Neural-network predictions for possibly hypothetical materials (not calculations):

With ML-DFT (r2SCAN), we obtain for La2HfVN5 in Cmc21 a total (electronic + ionic) dielectric constant of 44.7.
Calculations on Bi4H2O12P2Pt in #62 with ML-DFT (r2SCAN) yield a total (electronic + ionic) dielectric constant of 26.1.
Calculations on Bi3Ca6O51Sc7Ta12 in #15 with ML-DFT (r2SCAN) yield a total (electronic + ionic) dielectric constant of 34.2.
Calculations on N2OSr in #62 with ML-DFT (r2SCAN) yield a total (electronic + ionic) dielectric constant of 8.5.
With ML-DFT (r2SCAN), we obtain for CsF3Hg in #221 a total (electronic + ionic) dielectric constant of 11.3.
With ML-DFT (r2SCAN), we obtain for Ac2AlLaO6 in #148 a total (electronic + ionic) dielectric constant of 37.1.
With ML-PBEsol+U, we obtain for BiO3Sc in #167 a total (electronic + ionic) dielectric constant of 63.5.
Calculations on Ga5O14TiY3 in #150 with ML-DFT (r2SCAN) yield a total (electronic + ionic) dielectric constant of 30.5.